{"compound": "triclinic ScNiBaS3", "space_group": "P-1, triclinic", "method": "ML-DFT (r2SCAN)", "ε∞": 8.5}
{"compound": "orthorhombic Mo3CaO7", "space_group": "Pnma, orthorhombic", "method": "ML-hybrid DFT (HSE06)", "ε∞": 5.72}
{"compound": "monoclinic Ge2MnSiTeSe3", "space_group": "Cm, monoclinic", "method": "ML-DFT (r2SCAN)", "ε∞": 10.0}
{"compound": "tetragonal CuNaO", "space_group": "I4/mmm, tetragonal", "method": "ML-DFT (r2SCAN)", "high-frequency dielectric constant ε∞ (r2SCAN)": 4.17}
{"compound": "Ba3Nb2Te12Mo4", "space_group": "P3m1", "method": "ML-DFT (r2SCAN)", "ε∞": 13.2}
{"compound": "Ba2PdO4", "space_group": "Pbam", "method": "ML-DFT (r2SCAN)", "high-frequency dielectric constant ε∞ (r2SCAN)": 5.87}
{"compound": "monoclinic Ti11SiO24", "space_group": "C2, monoclinic", "method": "ML-hybrid DFT (HSE06)", "ε∞": 5.23}
{"compound": "orthorhombic GaLi2CsS3", "space_group": "Pnma, orthorhombic", "method": "ML-DFT (r2SCAN)", "ε∞": 3.87}
{"compound": "tetragonal NbTiO4", "space_group": "I41md, tetragonal", "method": "ML-HSE06, on the structure from r2SCAN+U", "high-frequency dielectric constant (HSE06)": 5.66}
{"compound": "triclinic C14H11ClN2O", "space_group": "P-1, triclinic", "method": "ML-hybrid DFT (HSE06)", "ε∞": 3.06}
{"compound": "Rb2CO3", "space_group": "P21/c", "method": "ML-DFT (r2SCAN)", "ε∞": 2.33}
{"compound": "monoclinic C4H6K2MoO11", "space_group": "P21, monoclinic", "method": "ML-hybrid DFT (HSE06)", "ε∞": 2.41}